Machine-learning estimates, not calculations

AcOCl(001) [P4/nmm]/GeO$_2$(100) [P4$_2$/mnm]
functional: ML-estimated r2SCAN+rVV10
W$_{sep}$: 0.91 J m-2

I4/m Ti4O5(101) on I4/mcm Ta2Ni(211)
functional: ML-estimated r2SCAN+rVV10
W$_{sep}$: 4.23 J m-2